Machine-learning estimates for real and hypothetical materials (not first-principles results).

compound; space group; case; theory; remark; result
TiZr2Cu; P4/nmm; (108) surface; ML-r²SCAN; -; electron work function 3.84 eV
trigonal Ta8Zn3IrRu2; #143; -; ML-r²SCAN; -; electrical resistivity at 300 K 60 μΩ cm
1L PdSe2 contacted by Ir(111); -; -; ML-r²SCAN+rVV10 with HSE06 band edges; this method failed a lab check; n-SBH 1.06 eV
ScO(NO3); I4; -; ML-HSE06; -; optical dielectric constant 2.84
amorphous 60In2O3-27B2O3-13Al2O3 (mol%); -; -; ML-r²SCAN; a learned potential made the glass; static relative permittivity 12.2
Sc3Ba on top of a-SiO2; -; -; ML-r²SCAN; a learned potential made the glass; work of separation with slabs frozen at the interface geometry 2.91 J m⁻²
In3CH3F8; Cm; -; ML-HSE06; -; predicted E_gap 2.86 eV
orthorhombic LaAlMo3O12; #60; -; ML-r²SCAN+U; -; optical dielectric constant 3.15
bilayer of TaTe4Cl; -; -; ML-r²SCAN+rVV10; this method failed a lab check; interfacial work of separation 0.308 J m⁻²
1L InSe contacted by Cu(111); -; -; ML-r²SCAN+rVV10 with HSE06 band edges; this method failed a lab check; n-SBH 0.23 eV
amorphous Fe59Si25B16 (density 2.854 g/cm³); -; -; ML-r²SCAN+rVV10; a learned potential made the glass; Young modulus 274 GPa
SrZrSi3O9; P-6c2; -; ML-r²SCAN; -; Tr(κL)/3 of the isotopically pure material at room temperature (BTE, r2SCAN functional) 2.93 W/mK
a-SiO2/(Dy,Ra)Ox/a-HfO2 (interlayer with Dy:Ra = 50:50 and 10.9×10¹⁴ cations cm⁻²); -; -; ML-r²SCAN; "a learned potential made the glass; this method failed a lab check; the HfO2 is largely crystalline"; ΔVT -0.767 V
triclinic Nb3V3Te2Cl12F2; #2; -; ML-G0W0 with spin-orbit coupling; -; predicted E_gap 1.64 eV
Fd-3m ZnCr2O4(100) on P63/mmc GaSe(0001); -; -; ML-r²SCAN+rVV10; this method failed a lab check; separation work 0.33 J m⁻²
Ni host with I solute at T = 600 K; -; -; ML-r²SCAN; -; ΔG_seg (bulk → GB) -1.33 eV
monoclinic Mn3In3Te4I4 (100) surface; #11; -; ML-r²SCAN+rVV10; -; ionization potential 5.40 eV
GaAlSb2; R3m; O on Sb's site, in the growth that favours it most; ML-r²SCAN+rVV10 with HSE06 band edges; further charges may be stable; formation energy (EF = Eg/2) 3.21 eV
film of ZrSi2(010) (Cmcm) on KErS2(0001) (R-3m); -; -; ML-r²SCAN+rVV10 with HSE06 band edges; "this method failed a lab check; 4f levels left out"; n-SBH 2.98 eV
Fe3Pt/SiGe(001); -; -; ML-r²SCAN with HSE06 band edges; this method failed a lab check; n-SBH 0.70 eV
trigonal GaAsO4; #152; Se_As center; ML-HSE06; further charges may be stable; (+1/0) thermodynamic transition level above the valence band edge 4.23 eV
TaNi3/diamond(110); -; -; ML-r²SCAN; -; interface energy 3.92 J m⁻²
tetragonal Ca2LaRu4Ge3; #115; -; ML-r²SCAN; -; modulus of elasticity in shear 34.4 GPa
monoclinic Ba3Ga2Sn4; #12; -; ML-r²SCAN; -; modulus of elasticity in shear 25.0 GPa
rhombohedral Ru2C (11-26) surface; #166; -; ML-r²SCAN+D4; -; electron work function 4.74 eV
junction between InAsP (P content 75%) and InGaAs (In content 43.75%), coherently strained to (001)-oriented Zn0.25Cd0.75Se; -; -; ML-HSE06 + spin-orbit coupling; this method failed a lab check; valence band step from In0.4375Ga0.5625As to InAs0.25P0.75 -0.36 eV
Zn0.75Cd0.25Te/In0.3125Al0.5Ga0.1875As on CdSe(001); -; -; ML-HSE06 + spin-orbit coupling; this method failed a lab check; valence band step from In0.3125Al0.5Ga0.1875As to Zn0.75Cd0.25Te 0.02 eV
junction between Si0.0625Ge0.875Sn0.0625 and Si0.1875Ge0.75Sn0.0625, coherently strained to (110)-oriented Ge; -; -; ML-HSE06 + spin-orbit coupling; this method failed a lab check; valence band step from Si0.1875Ge0.75Sn0.0625 to Si0.0625Ge0.875Sn0.0625 0.13 eV
Sc4NiAl; P4/mcc; (211) surface; ML-RPBE; -; *CO adsorption energy ΔE from RPBE -2.78 eV
orthorhombic HfMn4Si2; #58; -; ML-r²SCAN; -; modulus of elasticity in shear 93 GPa
film of Ga(010) on rutile-type SnO2(110); -; -; ML-r²SCAN+rVV10; this method failed a lab check; ideal work of separation (W_sep) 1.62 J m⁻²
monoclinic N15H14O6; #4; -; ML-r²SCAN+rVV10; -; effective mass of holes 18.5 m0